Estimated by a model fitted to DFT

Within ML-HSE06, a Ga-on-Ce substitution paired with a vacant Ce site in ceria (CeO2) (space group Fm-3m, No. 225) is found to have a pairing energy (positive if bound) for neutral defects of 1.12 eV.
An Ag-on-In substitution paired with a Sc-on-In substitution in cubic InP (space group F-43m, No. 216) was studied in estimated HSE06 (remark: shallow levels aren't counted), where its (−1/−2) level's depth below the conduction band minimum equals 0.76 eV.
Ca on Ga's site next to interstitial Ni in wurtzite GaN (space group P63mc) was studied in ML-predicted HSE06, where its pairing energy (positive if bound) for neutral defects equals 2.29 eV.
Within ML-HSE06, an As-on-O substitution paired with the O self-interstitial in β-Ga2O3 (remark: shallow levels aren't counted) is found to have a (+4/+3) level relative to the valence band maximum of 1.03 eV.
Within ML-predicted HSE06, Ga on O's site next to Y on Zn's site in wurtzite ZnO (space group P63mc) (remark: shallow levels aren't counted) is found to have a (+4/+2) level relative to the valence band maximum of 0.54 eV.
Within surrogate HSE06, Ga on Al's site next to Re on Al's site in zinc-blende AlAs (space group F-43m) (remark: shallow levels aren't counted) is found to have a (0/−1) level's depth below the conduction band minimum of 0.15 eV.
Within estimated HSE06, an O-on-Si substitution paired with a Co interstitial defect in 4H-SiC is found to have a pairing energy (positive if bound) for neutral defects of 2.31 eV.
C on Al's site next to Ta on Al's site in alpha-Al2O3 (space group R-3c) was studied in ML-predicted HSE06, where its pairing energy (positive if bound) for (C_Al-Ta_Al)[+1] from C_Al[0] + Ta_Al[+1] equals 2.35 eV.